Estimates from a network trained on simulations for known or invented materials:

With ML-r2SCAN+rVV10, we obtain for O-ended PdCoO<sub>2</sub>(0001) (delafossite structure) with an AgMg(110) overlayer (remark: this method failed a lab check) an interface separation energy of 3.22 J m-2.